Estimated by a model fitted to DFT

orthorhombic BaZnOS(001) with a rhombohedral Bi(01-15) overlayer / estimated r²SCAN+rVV10 (remark: this method failed a lab check: work of separation) / work of separation 0.37 J/m²
Im-3m V(100) on P63/mmc MoS2(0001) / estimated r²SCAN+rVV10 (remark: this method failed a lab check: work of separation) / work of separation 2.35 J/m²
R-3 MgTiO3(0001) on R-3 ZnGeO3(0001) / estimated r²SCAN+rVV10 / work of separation 2.24 J/m²
L12 Ni<sub>3</sub>Si(110) with a cubic Sr<sub>3</sub>SnO(100) overlayer / estimated r²SCAN+rVV10 / work of separation 2.51 J/m²
fcc Pt(110) with a Heusler Co<sub>2</sub>MnGe(110) overlayer / estimated r²SCAN+rVV10 / work of separation 4.6 J/m²
C15 NdMg<sub>2</sub>(111) with a tetragonal Sn(100) overlayer / estimated r²SCAN+rVV10 / work of separation 2.08 J/m²
Im-3m W(110) on Fm-3m Co2MnSi(110) / estimated r²SCAN+rVV10 / work of separation 5.23 J/m²
hexagonal Hf<sub>5</sub>Al<sub>3</sub>N(10-10) with a tetragonal Pt<sub>3</sub>Ge(112) overlayer / estimated r²SCAN+rVV10 / work of separation 4.75 J/m²
cubic SrTl(110) with a hexagonal MoN(11-20) overlayer / estimated r²SCAN+rVV10 / work of separation 2.02 J/m²
Pm-3m HoMg(110) on P21/m HfTe3(001) / estimated r²SCAN+rVV10 / work of separation 1.71 J/m²
cubic ScPd<sub>3</sub>(111) with a CaCu5-type YCo<sub>5</sub>(0001) overlayer / estimated r²SCAN+rVV10 / work of separation 3.81 J/m²
ζ-Fe2N-type Mo<sub>2</sub>C(111) covered by Pt(111) / estimated r²SCAN+rVV10 (remark: this method has passed no lab check, and failed one on pairs that react) / work of separation 4.02 J/m²
I41md TaAs(103) on P63/mmc PtSb(10-10) / estimated r²SCAN+rVV10 / work of separation 0.97 J/m²
I-42d CuGaSe2(110) on Cc Cu2SiSe3(010) / estimated r²SCAN+rVV10 / work of separation 1.15 J/m²
F-43m InSb(100) on Pnnm CaBr2(010) / estimated r²SCAN+rVV10 / work of separation 0.23 J/m²
cubic KCl(110) with a hexagonal TaB<sub>2</sub>(10-11) overlayer / estimated r²SCAN+rVV10 (remark: this method failed a lab check: work of separation) / work of separation 0.5 J/m²